Ru3W [P63/mmc] is known to have a room-temperature ML-estimated lattice constant c of 0.4164 nm.